{"formula": "Sr2Y2O5", "sg": "Cmcm", "case": "at 300 K", "xc": "ML-r2SCAN", "percentage contribution of tunneling to thermal conductivity": 8}
{"formula": "GaRbS2", "sg": "C2/c", "case": "temp. 300 K", "xc": "ML-r2SCAN+rVV10", "percentage contribution of tunneling to thermal conductivity": 10}
{"formula": "Cu2Mg3O4Cl2", "sg": "I4/mmm", "case": "temp. 300 K", "xc": "ML-r2SCAN", "percentage contribution of tunneling to thermal conductivity": 6}
{"formula": "La2O3", "sg": "P-3m1", "case": "at 300 K", "xc": "ML-r2SCAN", "percentage contribution of tunneling to thermal conductivity": 8}